To the reader: each result here is what a machine-learned model estimates the named functional would give, not a calculation or measurement. Some random noise has been added.

For the Bi-Ge pair (Bi_W–Ge_W) in 2H-Se2W, the ML-predicted hybrid DFT (HSE06) binding energy (positive if they attract) (between neutral defects) is 0.49 eV.
The table lists the ML-predicted DFT (r2SCAN) interface segregation energy (referenced to the dopant inside the semiconductor, negative if the best interface site attracts it) for the Cl_i defect placed at the Y2Au-on-Si (001) interface (remark: an idealized interface) as about -6.17 eV.
In this work, the pairing energy (positive means attraction) for neutral pair from neutral constituents for Na_Si-Se_Ge in zincblende Si0.5Ge0.5 (an ordered alloy) at the ML-predicted hybrid DFT (HSE06) level is about 3.18 eV.
The ML-predicted DFT (r2SCAN) prediction for the solute segregation energy (energy with the dopant at its preferred interface site less that with it in the semiconductor) of interstitial Ni at the interface that Si (110) forms with ZrC (rock salt) (remark: an idealized interface) is -1.63 eV.
Within the ML-predicted hybrid DFT (HSE06) approximation, the binding energy (positive if they attract) (between neutral defects) for a defect pair of the Zn interstitial and a substitutional S atom in Ge takes the value 2.2 eV.
What does ML-predicted r²SCAN+rVV10 give for the work of separation after relaxation of ZnO (10-10) covered first with 9.0e14 atoms/cm² of H and then with Re (0001) (remark: this method failed a lab check: a work of adhesion's change between two substrates)? about 1.2 J/m².
The ML-predicted hybrid DFT (HSE06) E$_{b}$ for neutral defects (energy released on pairing) for the As–As complex ($\mathrm{As_{Ga}}$–$\mathrm{As_{Ga}}$) in GaP is 0.6 eV.
For the binding energy (positive if they attract) (between neutral defects) of La on Ge's site next to interstitial Fe in diamond-cubic Ge (Fd-3m), ML-predicted hybrid DFT (HSE06) yields 2.3 eV.
The ML-predicted hybrid DFT (HSE06) data give the E_bind (neutral pair from neutral constituents, positive means attraction) for silicon replacing oxygen complexed with molybdenum replacing zinc in ZnO as 3.44 eV.
Method: ML-predicted hybrid DFT (HSE06); property: binding energy E$_b$ (neutral pair from neutral constituents, energy released on pairing); structure: Cd on Ti's site next to interstitial Pd in tetragonal SrTiO3 (I4/mcm); value: about 3.68 eV.
[ML-predicted hybrid DFT (HSE06)] The binding energy (energy cost of separating the pair) for neutral pair from neutral constituents for a substitutional tantalum impurity adjacent to a substitutional tellurium impurity in Si-I is 0.99 eV.
Property: E_bind for neutral pair from neutral constituents (isolated defects minus complex); system: interstitial Ru next to interstitial S in 2H-MoS2 (P63/mmc); ML-predicted hybrid DFT (HSE06) value: about 1.5 eV.
The bulk-to-interface segregation energy obtained with ML-predicted DFT (r2SCAN) for the Mn interstitial in the interfacial region of Al0.8Y0.2O1.5/Ge (001) (remark: an idealized interface; a learned potential made the glass) is -1.0 eV.
